# Approximate values from a learned model

Zr₂PbAs [P4/mmm]
functional: ML-DFT-r2SCAN
unscreened intraband plasma energy: 4.25 eV

Pd5Al6 [P2/m]
functional: ML-DFT-r2SCAN
absorptive part of the interband relative permittivity at 0.75 eV: 45.2